Surrogate-model predictions for real and hypothetical materials.

amorphous S75Ta25 oxynitride with 12% N by ML-r²SCAN (remark: a learned potential made the glass) => energy of formation -2.10 eV per atom
K2TlNpO4 (space group P2/m, No. 10) by ML-r²SCAN+rVV10 => hole effective mass mp* 1.62 m₀
Ba6IrSn (space group Pm, No. 6) by ML-r²SCAN => formation enthalpy -0.31 eV per atom
a-Zr0.75Ti0.14Bi0.11O1.945 by ML-r²SCAN+rVV10 (remark: a learned potential made the glass) => density ρ 5.73 g/cm^3